Learned estimates of DFT results for materials that may not exist (not first-principles results).

Formula, Space group, System, Theory, Remark, Result
BeK₂Te₂, "Ibam, orthorhombic", "Beᵢ, growth conditions most conducive to defect formation", ML-r²SCAN+rVV10 with HSE06 band edges, further charges may be stable, defect formation enthalpy with the Fermi energy at midgap 2.97 eV
Zn₂Bi₂Sb₄Te₄Se₂S₅, "P3̄m1, trigonal", "Va_{Te}[0], at the Te-rich extreme", ML-r²SCAN+rVV10, -, E_f 1.46 eV